- Tl2NiBr3F (space group Cmmm): ML-r²SCAN+U+rVV10 shifted to the HSE06 gap refractive index n (λ → ∞) 2.15
- Li6YAl4Se6S5 (space group P-1): ML-r²SCAN shifted to the HSE06 gap birefringence value (Δn) at λ = 589 nm 0.169